Machine-learning estimates, not calculations

crystal & theory & work of interfacial separation [J m⁻²] \\
\hline
tetragonal Sr$_{2}$TiO$_{4}$(001) covered by cubic RbBr(100) & ML-estimated r2SCAN+rVV10 & 0.33 \\